# Surrogate-model predictions for known or invented materials (not calculations)

Compound  Theory  Density [g/cm3]
amorphous Si0.57Al0.36Sc0.07O1.78  an ML model of a learned potential  2.46